Estimates, from a fitted model

ML-estimated volume per atom [Å³]:
Cl₄Na₂Pb [Cmce, no. 64], 26.2
Er₂F₃GaO₃, 11.87
N₀.₈O₀.₂ [R3̄m, no. 166], 14.82
VCo₀.₉₂Cr₀.₀₈O₄, 11.84
CrO₃Rb₃, 21.5
O₇PdV₂, 12.81
ZrAgSe2, 22.2
Cu₅Se₃, 17.28
As₃Cd₂S₉, 23.4
Cu2H11C5SeBr2N, 12.10
SrGaGeH, 19.60
AsBaRbSe₄, 32.5
CaGa₂GdO₆, 11.88
Bi₂CaNb₂O₉, 13.28
Br₇KLa₂, 32.1
Sr3RuAgO6 [R-3c], 14.21
BrErN, 20.9
InNiPd₂, 14.89
Ba₀.₀₉Sr₁.₉₁ZnWO₆, 12.59
K₂Mo₄H₉C₆NO₂, 12.19
NaSe₄SiSm, 26.2
KO₇P₂Sm, 14.46
FeGePr, 20.2
B₄GaNa₃Se₉, 23.6
RbB₃H₁₂As₁.₉₅P₀.₀₅, 12.38
CaNiO, 14.08
Ba₂InO₆V, 14.51
CaLi₂O₇V₂, 12.83
PdRu₃, 13.87
AsPZr₂, 19.16
Ge₂NbO₁₆Sm₆Tl, 14.23
Bi₃BrY₅, 27.5